Surrogate-model predictions

crystal  system  theory  result
3C-SiC  +2 state of the Mg_Si–V_Si complex  surrogate r2SCAN  migration barrier 5.08 eV
GeO2  Pt atom at an interstitial site, q = +1, α-quartz  estimated r2SCAN  rate-limiting migration barrier 0.75 eV
SrTiO3  Ge on interstitial sites with charge 0, tetragonal  estimated HSE06  rate-limiting migration barrier 1.01 eV
HfO2  Ni atom at an interstitial site, q = +3, polar orthorhombic  estimated r2SCAN  migration barrier 2.79 eV